Estimated by a model fitted to DFT

{"formula": "Fm-3m NiO(100) on I-42d CdGeAs2(100)", "xc": "ML-estimated r²SCAN+rVV10", "interface separation energy [J/m2]": 0.91}
{"formula": "Fm-3m Co(110) covered by Fd-3m LaNi2(110)", "xc": "ML-estimated r²SCAN+rVV10", "interface separation energy [J/m2]": 3.97}
{"formula": "F-43m NiMnSb(110) covered by Pbcn Mo2C(010)", "xc": "ML-estimated r²SCAN+rVV10", "interface separation energy [J/m2]": 3.24}
{"formula": "P63/mmc Al5C3N(0001) on Fm-3m CaO(100)", "xc": "ML-estimated r²SCAN+rVV10", "interface separation energy [J/m2]": 0.79}
{"formula": "P212121 BaSiO3(001) covered by P42/mnm CoF2(101)", "xc": "ML-estimated r²SCAN+rVV10", "interface separation energy [J/m2]": 1.08}
{"formula": "Cmcm YSi(010) covered by P6/mmm AlB2(0001)", "xc": "ML-estimated r²SCAN+rVV10", "interface separation energy [J/m2]": 2.64}
{"formula": "P63/mmc Ti2AlN(0001) covered by Fm-3m Rh(100)", "xc": "ML-estimated r²SCAN+rVV10", "interface separation energy [J/m2]": 6.71}
{"formula": "P63/mmc WSe2(0001) covered by Pm-3m Pd3Sn(100)", "xc": "ML-estimated r²SCAN+rVV10", "remark": "this method failed a lab check: work of separation", "interface separation energy [J/m2]": 1.31}
{"formula": "Fm-3m Ir2P(100) on Fd-3m SrPd2(111)", "xc": "ML-estimated r²SCAN+rVV10", "interface separation energy [J/m2]": 2.89}
{"formula": "Pmc21 AlInN2(110) [wurtzite (10-10)] covered by P-62m Pd2Si(10-10)", "xc": "ML-estimated r²SCAN+rVV10", "remark": "this method failed a lab check: work of separation", "interface separation energy [J/m2]": 2.34}
{"formula": "Ag(001)/CdF2(110)", "xc": "ML-estimated r²SCAN+rVV10", "remark": "this method failed a lab check: a work of adhesion's change between two substrates", "work of interfacial separation per unit area [J/m2]": 0.93}
{"formula": "I4/mcm SrS2(112) on P-4m2 InGaP2(001) [zincblende (100)]", "xc": "ML-estimated r²SCAN+rVV10", "interface separation energy [J/m2]": 0.94}
{"formula": "Cmc21 Mg2PN3(100) covered by P42/mnm IrO2(101)", "xc": "ML-estimated r²SCAN+rVV10", "remark": "this method failed a lab check: work of separation", "interface separation energy [J/m2]": 3.01}
{"formula": "Immm Li2PdO2(011) covered by P4/mmm BaNb7O9(001)", "xc": "ML-estimated r²SCAN+rVV10", "remark": "this method failed a lab check: work of separation", "interface separation energy [J/m2]": 1.08}
{"formula": "Zr(0001)/SnO2(100)", "xc": "ML-estimated r²SCAN+rVV10", "remark": "this method failed a lab check: a work of adhesion's change between two substrates", "work of interfacial separation per unit area [J/m2]": 5.53}
{"formula": "NiAl(110) on TiSi2(001) (C54 structure)", "xc": "ML-estimated r²SCAN+rVV10", "remark": "this method has passed no lab check, and failed one on pairs that react", "work of interfacial separation per unit area [J/m2]": 3.17}